Estimates for ideal, clean interfaces

When orthorhombic CoGe2(111) with a cubic Co2MnGe(110) overlayer is calculated with ML-estimated r2SCAN+rVV10, the interface separation energy is 3 J/m^2.